Q: What does ML-DFT-r2SCAN give for MgGa2Sn2 (P4/mbm)?
A: The Im ε<sub>inter</sub> at ħω = 1.25 eV is 58.8.

Task: estimate the ML-DFT-r2SCAN result for IrRh<sub>2</sub>W (P4/mmm).
Answer: Im ε<sub>inter</sub> at ħω = 1.25 eV 46.5

Q: What does ML-DFT-r2SCAN give for Pr2Ni3Ge5 (Ibam)?
A: The Im ε<sub>inter</sub> at ħω = 1.25 eV is 27.2.

Q: What does ML-DFT-r2SCAN give for MoTiSi (Pnma)?
A: The Im ε<sub>inter</sub> at ħω = 1.25 eV is 32.2.